{"compound": "ScBCr2O6", "space_group": "P321, #150", "method": "ML-r²SCAN+U", "mean sound speed [km/s]": 5.7}
{"compound": "CoSbPH12", "space_group": "P-62m, #189", "method": "ML-r²SCAN+U+rVV10", "mean sound speed [km/s]": 2.1}
{"compound": "PuCsAs2S7", "space_group": "P2_1/c, #14", "method": "ML-r²SCAN+rVV10", "mean sound speed [km/s]": 1.9}
{"compound": "Mn2CoF6", "space_group": "R-3, #148", "method": "ML-r²SCAN+U", "mean sound speed [km/s]": 2.4}